Task: estimate the ML-r2SCAN result for TlSrIO6 (P312, no. 149) (300 K).
Answer: median lifetime of the phonons responsible for heat conduction 12.9 ps

Task: estimate the ML-r2SCAN result for CaZnF4 (I41/a) (at 300 K).
Answer: median lifetime of the phonons responsible for heat conduction 1.71 ps

Q: What does ML-r2SCAN give for magnesium chromate(VI) (MgCrO4) (Cmmm, no. 65) (300 K)?
A: The median lifetime of the phonons responsible for heat conduction is 2.97 ps.

Q: What does ML-r²SCAN+rVV10 give for Cd5OS4 (R3m) (at 300 K)?
A: The median lifetime of the phonons responsible for heat conduction is 30.9 ps.